Rough figures, taken from calculations and perturbed at random

bixbyite indium oxide, migration of the B interstitial, +3 charge state
functional: approximate r²SCAN
barrier to long-range migration in three dimensions: 1.58 eV

ZnTe in F-43m, P migration by the vacancy mechanism, zinc-blende, on Te's site, paired with a vacancy of Te, charge -1
functional: approximate r²SCAN
barrier to long-range migration in three dimensions: 2.54 eV

β-gallium oxide, migration of the S interstitial, neutral
functional: approximate r²SCAN
migration barrier along [0 1 0]: 0.23 eV

magnesium oxide (MgO), Mg-vacancy-assisted migration of Mg-site Na, -3 charge state
functional: approximate r²SCAN
remark: The guest and the vacancy have formal charges of one sign, so they may repel, and be kept together only by the definition
barrier to long-range migration in three dimensions: 1.89 eV